Machine-learning estimates, not calculations

Crystal  Functional  Work of separation [J/m²]
P6/mmm YCu5(0001) on Pmmn Cu3Ge(100)  ML-estimated r²SCAN+rVV10  3.01